Neural-network predictions (not calculations)

We ran ML-r²SCAN on a neutral vacancy on the hafnium sublattice in Os2W12Rh2Ta2Hf [C2/m] (Hf-rich conditions) and found that its defect formation energy is 4.19 eV.

We ran ML-r2SCAN+rVV10 on a-La0.72Zr0.28O1.64 (remark: a learned potential made the glass) and found that its mass density (ρ) is 6.04 g/cm3.

We ran an ML model of a dielectric-dependent hybrid with spin–orbit coupling on the junction between β-Al1.25In0.25Ga0.5O3 and β-(Al0.625Ga0.375)2O3 on a (001) β-Ga2O3 substrate (remark: this method failed a lab check) and found that its Ev(β-Al1.25In0.25Ga0.5O3) - Ev(β-Al1.25Ga0.75O3) is -0.01 eV.

We ran ML-r²SCAN on Zn8AlLu3P4O24 [Pnna] (remark: without LO-TO splitting) and found that its highest phonon wavenumber at q = 0 (without LO–TO splitting) is 1074 cm⁻¹.

We ran ML-r2SCAN+rVV10 on R-3m PdCoO2(01-12) on R-3c Zr3O(0001) (remark: this method failed a lab check) and found that its work of separation per unit area is 4.62 J/m2.

When a-Ge20S16Sb58Te6 is calculated with ML-r2SCAN+rVV10 (remark: a learned potential made the glass), the formation energy is 0.05 eV per atom.

When N on Te's site in MgZnTe2 [I-42d] (in the growth that favours it most) is calculated with ML-r2SCAN+rVV10 with HSE06 band edges (remark: further charges may be stable), the formation energy with the Fermi level at midgap is 1.45 eV.

When CBr4 [P21/c] is calculated with ML-r2SCAN+rVV10, the effective mass of electrons is 2.9 m_e.